Rough figures, taken from calculations and perturbed at random

[approximate HSE06] α-Al2O3, Cl_O substitution next to the Al vacancy (remark: Cl_O–v_Al can rearrange into a lower defect; v_Al can rearrange into a lower defect): reaction energy gain for Cl_O(+1) + v_Al(-2) → Cl_O–v_Al(-1) = 2.92 eV
[approximate HSE06] monoclinic HfO2, complex of In in place of one Hf atom and Sc replacing a Hf atom: energy gain upon In_Hf(0) + Sc_Hf(0) → In_Hf–Sc_Hf(0) = 0.55 eV
[approximate HSE06] wurtzite AlN, nearest-neighbour configuration of the Be-on-Al substitution and the Zn_Al substitutional defect: binding energy of the +1 complex = 0.16 eV
[approximate HSE06] alpha-quartz SiO2, fluorine interstitial beside a Zr_Si substitution (remark: Zr_Si–F_i can rearrange into a lower defect; F_i can rearrange into a lower defect): neutral-state association energy = 0.74 eV
[approximate HSE06] 4H-SiC, Al-on-Si substitution immediately neighbouring the P-on-C substitution: pair binding energy for a Fermi level at the conduction band's bottom = 0.24 eV
[approximate HSE06] β-Ga2O3, Cl on O's site next to Sn on Ga's site: Fermi-level-dependent binding energy at the host's own trapped hole's level = -1.09 eV
[approximate HSE06] wurtzite GaN, nearest-neighbour pair of one Si atom in place of a host Ga atom and Zn on the Ga sublattice: fixed-charge binding energy (q = 0) = 0.56 eV
[approximate HSE06] diamond cubic Si [Fd-3m], Ge on Si's site next to S on Si's site: energy released by the reaction Ge_Si(0) + S_Si(+1) → Ge_Si–S_Si(+1) = 0.24 eV
[approximate HSE06] HfZrO4 [Pc], N occupying one O site adjacent to Mg substituting for Hf, an ordered alloy: binding energy (positive if they attract) (Fermi level at mid-gap) = -0.76 eV
[approximate HSE06] InGaZnO4 [P2/m], Mg on Zn's site next to interstitial F, an ordered alloy (remark: Mg_Zn–F_i can rearrange into a lower defect; F_i can rearrange into a lower defect): binding energy for Mg_Zn(0) + F_i(-1) → Mg_Zn–F_i(-1) = 0.29 eV